amorphous Te–Ta–O (19.8 at.% Te, 11.6 at.% Ta and 68.6 at.% O) | ML-r2SCAN (remark: a learned potential made the glass) | static relative permittivity: 22
amorphous Si–Mg–O–N (31.4 at.% Si, 6 at.% Mg, 50.1 at.% O and 12.5 at.% N) | ML-r2SCAN (remark: a learned potential made the glass) | static relative permittivity: 5.7
amorphous Si–B–Zn–O–N (25.1 at.% Si, 8.5 at.% B, 5 at.% Zn, 47.8 at.% O and 13.5 at.% N) | ML-r2SCAN (remark: a learned potential made the glass) | static relative permittivity: 5.3
amorphous Sn–Ge–Ga–O (24.2 at.% Sn, 5.5 at.% Ge, 4.4 at.% Ga and 65.9 at.% O) | ML-r2SCAN (remark: a learned potential made the glass) | static relative permittivity: 14
amorphous Si43W36H21 at 2.881 g/cm³ | ML-r2SCAN (remark: a learned potential made the glass) | static relative permittivity: 17
amorphous Hf–La–Zr–O (15.3 at.% Hf, 13.9 at.% La, 6.4 at.% Zr and 64.3 at.% O) | ML-r2SCAN (remark: a learned potential made the glass) | static relative permittivity: 23
amorphous Ta–Zr–Ti–Hf–O (14.2 at.% Ta, 6.5 at.% Zr, 5.6 at.% Ti, 4.6 at.% Hf and 69 at.% O) | ML-r2SCAN (remark: a learned potential made the glass) | static relative permittivity: 21
amorphous Sn–Ba–In–W–O (12.5 at.% Sn, 11.3 at.% Ba, 10.6 at.% In, 3.4 at.% W and 62.3 at.% O) | ML-r2SCAN (remark: a learned potential made the glass) | static relative permittivity: 14
amorphous Pb69Bi20W11 oxide | ML-r2SCAN (remark: a learned potential made the glass) | static relative permittivity: 21
amorphous Si83Fe17 oxynitride with 90% N | ML-r2SCAN (remark: a learned potential made the glass) | static relative permittivity: 9
amorphous La–Hf–Si–O (25.6 at.% La, 6 at.% Hf, 6 at.% Si and 62.4 at.% O) | ML-r2SCAN (remark: a learned potential made the glass) | static relative permittivity: 21
amorphous Zn–W–Ge–O (19.6 at.% Zn, 8.9 at.% W, 8.5 at.% Ge and 63.1 at.% O) | ML-r2SCAN (remark: a learned potential made the glass) | static relative permittivity: 11
amorphous Ta34Zr29Ge26Si11 oxide | ML-r2SCAN (remark: a learned potential made the glass) | static relative permittivity: 13
amorphous Al–Ti–O (30.3 at.% Al, 8.1 at.% Ti and 61.6 at.% O) | ML-r2SCAN (remark: a learned potential made the glass) | static relative permittivity: 12
amorphous Ti57Al34Hf9 oxide | ML-r2SCAN (remark: a learned potential made the glass) | static relative permittivity: 20
amorphous InGeSe8 | ML-r2SCAN (remark: a learned potential made the glass) | static relative permittivity: 11
amorphous Zr94Te6 oxide | ML-r2SCAN (remark: a learned potential made the glass) | static relative permittivity: 24
amorphous Zn66Hf34 oxide | ML-r2SCAN (remark: a learned potential made the glass) | static relative permittivity: 16
amorphous Co92Sr8 oxide | ML-r2SCAN (remark: a learned potential made the glass) | static relative permittivity: 14
amorphous Hf–Zr–Al–O–N (24.6 at.% Hf, 9.1 at.% Zr, 4.2 at.% Al, 39.1 at.% O and 23 at.% N) | ML-r2SCAN (remark: a learned potential made the glass) | static relative permittivity: 23
amorphous Sn–Bi–Ge–O (14.5 at.% Sn, 12.4 at.% Bi, 8.5 at.% Ge and 64.6 at.% O) | ML-r2SCAN (remark: a learned potential made the glass) | static relative permittivity: 17
amorphous Zr76Si10Ti7Al7 oxide | ML-r2SCAN (remark: a learned potential made the glass) | static relative permittivity: 20
amorphous GaSeS (atomic ratio Ga:Se:S = 50:28:22) | ML-r2SCAN (remark: a learned potential made the glass) | static relative permittivity: 13
amorphous TaB (atomic ratio Ta:B = 85:15, mass density 2.933 g cm⁻³) | ML-r2SCAN (remark: a learned potential made the glass) | static relative permittivity: 17
amorphous Si8Se92 | ML-r2SCAN (remark: a learned potential made the glass) | static relative permittivity: 7.5
amorphous Zn50W33Bi17 oxide | ML-r2SCAN (remark: a learned potential made the glass) | static relative permittivity: 15
amorphous Zn44K35In21 oxide | ML-r2SCAN (remark: a learned potential made the glass) | static relative permittivity: 11
amorphous B70Si30 oxynitride with 21% N | ML-r2SCAN (remark: a learned potential made the glass) | static relative permittivity: 4.0
amorphous Sb74Nb16Te10 | ML-r2SCAN (remark: a learned potential made the glass) | static relative permittivity: 34
amorphous SiCN:H (22 at.% Si, 28 at.% C, 7 at.% N and 43 at.% H, mass density 2.484 g cm⁻³) | ML-r2SCAN (remark: a learned potential made the glass) | static relative permittivity: 7.2
amorphous Sb66P22W12 oxide | ML-r2SCAN (remark: a learned potential made the glass) | static relative permittivity: 14
amorphous Sb81Y19 oxynitride with 65% N | ML-r2SCAN (remark: a learned potential made the glass) | static relative permittivity: 24